tetragonal Co₁₀In₄Pt₃Sc in P4₂nm, No. 102; ML-r²SCAN; reflectance at 633 nm 60.1 %
Co3BeSi4 in R3m; ML-r²SCAN; reflectance at 633 nm 42.7 %
BaPdBi in Pnma; ML-r²SCAN; reflectance at 633 nm 33.1 %
orthorhombic NbSr₄VY₆ in Pmmm, No. 47; ML-r²SCAN; reflectance at 633 nm 55.7 %